| Formula | Symmetry | System | Functional | Valence band maximum below the vacuum level [eV] |
|---|---|---|---|---|
| SnGeBi2As2S8 | P-1 | (01-1) surface, from the bulk band edges | ML-HSE06 | 5.7 |